Estimates from a network trained on simulations for possibly hypothetical materials (not simulated directly):

[ML-r2SCAN+rVV10 on a learned potential's paths] HgZnSe2 in R3m, Se migration by the interstitial mechanism, path: the easiest: migration barrier = 0.18 eV
[ML-HSE06 on a learned potential's paths] Cr2GaKO8 in C2/m, gallium vacancy migration, ion charge: 2, path: the easiest: migration barrier = 1.75 eV
[ML-r2SCAN+rVV10 on a learned potential's paths] AsSc4Se4 in I4/m, scandium vacancy migration, path: the easiest: migration barrier = 1.79 eV
[ML-r2SCAN+U on a learned potential's paths] Bi2FeGaO6 in Pc, Bi_i migration, ion charge: 1, path: the easiest: migration barrier = 0.46 eV